Approximate values from a learned model

Formula, Space group, Functional, Heat of formation [eV/atom]
CsSr2(O2)2, P1, ML-r²SCAN, -2.0
orthorhombic Rb3GaSb2, "Ibam, orthorhombic", ML-r²SCAN+rVV10, -0.5